Estimates, from a fitted model

ML-estimated highest Γ-point phonon frequency [meV]
molybdenum arsenide Mo$_{8}$As$_{5}$ (Pm, #6) = 40.2
BiMo intermetallic = 28.2
Cs$_{4}$EuTe$_{2}$Cl$_{14}$ = 38.9
K$_{2}$AgAl$_{0.99}$Cr$_{0.01}$F$_{6}$ = 75.8
rubidium rhodium oxide Rb$_{3}$RhO$_{8}$ = 116
Bi$_{2}$ClK$_{3}$O$_{4}$ = 79.6
NdGa3Pr4O12 = 85.2
strontium barium vanadium oxide Sr$_{0.01}$Ba$_{0.99}$VO$_{2.9}$ = 70.9
TiPdO3 = 84.6
Mn4V2O9 = 104
aluminum iron oxide Al$_{4}$Fe$_{2}$O$_{9}$ (Pbam, #55) = 103
BGaH$_{5}$NP$_{2}$S$_{9}$ = 263
rubidium titanium iodide Rb$_{3}$Ti$_{2}$I$_{9}$ = 27.3
nickel oxide Ni$_{2}$O = 58.4
Cd$_{2}$TeSe = 21.9
zirconium chromium antimonide ZrCrSb = 31.7
thulium rhenium copper oxide Tm$_{2}$ReCuO$_{6}$ = 87.6
BaSr$_{2}$BO$_{4}$F = 148
HgLi4P2 = 54.2
lithium sulfide Li$_{2}$S$_{2}$ = 64.2
zinc tin sulfide ZnSnS$_{3}$ (C2/m, #12) = 45.3
barium sulfide Ba$_{3}$S$_{4}$ = 46.1
Sn$_{3}$PO$_{5}$Cl = 123
BaOs$_{4}$Sb$_{10.8}$Al$_{1.2}$ = 35.0